Machine-learning estimates, not calculations

Task: estimate the ML-predicted r2SCAN+rVV10 result for a film of Ta2AlC(0001) [P63/mmc] on PrMg(111) [Pm-3m].
Answer: ideal work of separation 3 J m-2